Surrogate-model predictions

{"formula": "tetragonal MoO2 (101)/hexagonal MoS2 (0001)", "xc": "surrogate r2SCAN+rVV10", "remark": "this method failed a lab check: work of separation", "W_sep [J/m^2]": 0.64}
{"formula": "TiSe (10-10)/Ca4Sb2O (001)", "xc": "surrogate r2SCAN+rVV10", "remark": "this method failed a lab check: work of separation", "W_sep [J/m^2]": 0.45}
{"formula": "Nb (110) deposited on YTaO4 (−111)", "xc": "surrogate r2SCAN+rVV10", "remark": "this method failed a lab check: a work of adhesion's change between two substrates", "W_sep [J/m^2]": 1.85}
{"formula": "Pm-3m Ni3Ge(100) on I41md NbAs(103)", "xc": "surrogate r2SCAN+rVV10", "W_sep [J/m^2]": 3.82}
{"formula": "Pd7Se2 (001)/TaS2 (0001)", "xc": "surrogate r2SCAN+rVV10", "W_sep [J/m^2]": 1.28}
{"formula": "SrTiN2 (001)/GaSb (100)", "xc": "surrogate r2SCAN+rVV10", "W_sep [J/m^2]": 0.94}
{"formula": "TaIr3 (111)/In (110)", "xc": "surrogate r2SCAN+rVV10", "W_sep [J/m^2]": 2.93}
{"formula": "Mo (111)/TmMg (110)", "xc": "surrogate r2SCAN+rVV10", "W_sep [J/m^2]": 3.28}
{"formula": "PtTe (0001)/CaBr2 (010)", "xc": "surrogate r2SCAN+rVV10", "remark": "this method failed a lab check: work of separation", "W_sep [J/m^2]": 0.19}
{"formula": "HfB2 (10-11)/Ti (0001)", "xc": "surrogate r2SCAN+rVV10", "W_sep [J/m^2]": 4.84}
{"formula": "P63/mmc Hf(10-11) on Fm-3m Li2O(111)", "xc": "surrogate r2SCAN+rVV10", "remark": "this method failed a lab check: work of separation", "W_sep [J/m^2]": 1.24}
{"formula": "Co2MnSi (111)/ThNi2 (0001)", "xc": "surrogate r2SCAN+rVV10", "W_sep [J/m^2]": 5.08}